Estimated by a model fitted to DFT

F4̄3m YNiBi(100)/Fm3̄m KCl(100); ML-predicted r2SCAN+rVV10; interfacial work of separation 0.62 J m-2
Cmmm Nb5B6(010) on Fm-3m YSe(100); ML-predicted r2SCAN+rVV10; interfacial work of separation 2.03 J m-2
P6/mmm LaGa₂(0001)/Fm3̄m Rh₂P(110); ML-predicted r2SCAN+rVV10; interfacial work of separation 2.87 J m-2
Pm3̄m PbTiO₃(110)/Fm3̄m CdF₂(110); ML-predicted r2SCAN+rVV10; interfacial work of separation 1.44 J m-2